Surrogate-model predictions

Within surrogate HSE06, a complex of C-site Au and C-site N in 4H-SiC is found to have a binding energy (isolated defects minus complex) for neutral pair from neutral constituents of 2.56 eV.
A complex of Zn-site Al and O-site N in wurtzite ZnO (No. 186) was studied in surrogate HSE06, where its binding energy (isolated defects minus complex) for Al_Zn^+1 + N_O^0 → (Al_Zn-N_O)^+1 equals 0.03 eV.
Within ML-HSE06, K on Hf's site next to Si on Hf's site in monoclinic HfO2 (P21/c) is found to have a binding energy (isolated defects minus complex) for K_Hf^+1 + Si_Hf^0 → (K_Hf-Si_Hf)^+1 of 1.98 eV.
Within surrogate r2SCAN, interstitial Cr diffusion in diamond-cubic C (No. 227) (neutral charge state) is found to have a migration barrier of 2.38 eV.